Approximate values: calculated results with some random noise added.

The pair binding energy (positive means attraction) for Ta$_{\mathrm{Hf}}^{•}$ + Y$_{\mathrm{Hf}}^{×}$ -> (Ta$_{\mathrm{Hf}}$-Y$_{\mathrm{Hf}}$)$^{•}$ obtained with approximate HSE for a substitutional Y impurity at the Hf site next to a substitutional Ta impurity at the Hf site in HZO (HfZrO$_{4}$) (Pc, no. 7, long-range-ordered alloy) is -0.2 eV.
Note that the approximate PBE0 pair binding energy (positive means attraction) for Si$_{\mathrm{Hf}}$′ + Ta$_{\mathrm{Hf}}^{×}$ -> (Si$_{\mathrm{Hf}}$-Ta$_{\mathrm{Hf}}$)′ for a substitutional Ta impurity at the Hf site next to a substitutional Si impurity at the Hf site in HZO (HfZrO$_{4}$) (Pc, no. 7, long-range-ordered alloy) is about 0.00 eV.
Note that the approximate HSE pair binding energy (positive means attraction) for Na$_{\mathrm{Cu}}^{×}$ + V$_{\mathrm{Cu}}$′ -> (Na$_{\mathrm{Cu}}$-V$_{\mathrm{Cu}}$)′ for the Cu vacancy next to a substitutional Na impurity at the Cu site in cuprite copper(I) oxide is 1.0 eV.
Applied to Be on Al's site next to Ge on Al's site in wurtzite AlN (P63mc), approximate HSE gives the pair binding energy (positive means attraction) for E$_{F}$ = E$_{v}$ + E$_{g}$/2 as about 0.59 eV.
The pair binding energy (positive means attraction) for E$_{F}$ = E$_{v}$ + E$_{g}$/2 for Be on Ga's site next to Li on Ga's site in wurtzite GaN (P63mc), according to approximate HSE, is -0.26 eV.
The approximate HSE pair binding energy (positive means attraction) for Mg$_{\mathrm{Si}}$′ + H$_{\mathrm{i}}^{•}$ -> (Mg$_{\mathrm{Si}}$-H$_{\mathrm{i}}$)$^{×}$ for a H interstitial next to a substitutional Mg impurity at the Si site in 4H-silicon carbide (P6$_{3}$mc, no. 186) is about 2.08 eV.
In this work, the pair binding energy (positive means attraction) for Mg$_{\mathrm{Hf}}$′′ + Mg$_{\mathrm{Hf}}$′′ -> (Mg$_{\mathrm{Hf}}$-Mg$_{\mathrm{Hf}}$)′′′′ for a substitutional Mg impurity at the Hf site next to a substitutional Mg impurity at the Hf site in monoclinic hafnia (P2$_{1}$/c, no. 14) (remark: Mg_Hf–Mg_Hf(-4) may not be converged) at the approximate PBE0 level is about -0.64 eV.
In this work, the pair binding energy (positive means attraction) for P$_{\mathrm{C}}^{•}$ + C$_{\mathrm{i}}$′′ -> (P$_{\mathrm{C}}$-C$_{\mathrm{i}}$)′ for a C self-interstitial next to a substitutional P impurity at the C site in 4H-silicon carbide (P6$_{3}$mc, no. 186) at the approximate HSE level is about 1.00 eV.
For a vacancy of Be next to a vacancy of O in wurtzite BeO (P63mc), the approximate HSE pair binding energy (positive means attraction) for V$_{\mathrm{Be}}$′′ + V$_{\mathrm{O}}^{×}$ -> (V$_{\mathrm{Be}}$-V$_{\mathrm{O}}$)′′ is about 0.9 eV.
Result for a substitutional Na impurity at the Mg site next to a substitutional N impurity at the O site in magnesium oxide (MgO) (remark: N_O–Na_Mg(+4) may not be converged; N_O(+4) may not be converged), approximate HSE level, pair binding energy (positive means attraction) for N$_{\mathrm{O}}^{••••}$ + Na$_{\mathrm{Mg}}^{×}$ -> (N$_{\mathrm{O}}$-Na$_{\mathrm{Mg}}$)$^{••••}$: 2.09 eV.
The approximate HSE functional places the pair binding energy (positive means attraction) for N$_{\mathrm{O}}^{•••}$ + Cu$_{\mathrm{i}}^{••}$ -> (N$_{\mathrm{O}}$-Cu$_{\mathrm{i}}$)$^{•••••}$ for a Cu interstitial next to a substitutional N impurity at the O site in α-aluminum oxide (remark: N_O–Cu_i(+5) may not be converged) at about -1.7 eV.
For As on Si's site next to Ga on Si's site in alpha-quartz SiO2 (P3221), we find the approximate HSE pair binding energy (positive means attraction) for E$_{F}$ = E$_{v}$ + E$_{g}$/2 to be about 1.46 eV.
Property: pair binding energy (positive means attraction) for C$_{\mathrm{Si}}^{×}$ + P$_{\mathrm{Ge}}^{•}$ -> (C$_{\mathrm{Si}}$-P$_{\mathrm{Ge}}$)$^{•}$; system: a substitutional P impurity at the Ge site next to a substitutional C impurity at the Si site in zinc blende SiGe (long-range-ordered alloy) (remark: C_Si–P_Ge(+1) can rearrange into a lower defect; C_Si(0) can rearrange into a lower defect); approximate HSE value: -0.5 eV.
According to approximate r²SCAN, the pair binding energy (positive means attraction) for S$_{\mathrm{N}}^{•}$ + N$_{\mathrm{i}}^{•••}$ -> (S$_{\mathrm{N}}$-N$_{\mathrm{i}}$)$^{••••}$ for S on N's site next to interstitial N in wurtzite AlN (P63mc) (remark: S_N–N_i(+4) has rearranged away from the named sites; S_N–N_i(+4) may not be converged) equals -1.1 eV.
Turning to a substitutional Ca impurity at the Al site next to a substitutional C impurity at the Al site in alpha-aluminum oxide (R$\bar{3}$c, no. 167), the approximate HSE pair binding energy (positive means attraction) for C$_{\mathrm{Al}}^{••}$ + Ca$_{\mathrm{Al}}^{•}$ -> (C$_{\mathrm{Al}}$-Ca$_{\mathrm{Al}}$)$^{•••}$ amounts to 0.55 eV.
For a substitutional O impurity at the Se site next to a substitutional N impurity at the Se site in 2H-tungsten diselenide, we find the approximate HSE pair binding energy (positive means attraction) for E$_{F}$ = E$_{v}$ + E$_{g}$/2 to be 0.14 eV.
With approximate PBE0, the pair binding energy (positive means attraction) for Hf$_{\mathrm{Si}}^{×}$ + Si$_{\mathrm{N}}$′ -> (Hf$_{\mathrm{Si}}$-Si$_{\mathrm{N}}$)′ for Si on the N site next to a substitutional Hf impurity at the Si site in β-silicon nitride is about -0.23 eV.
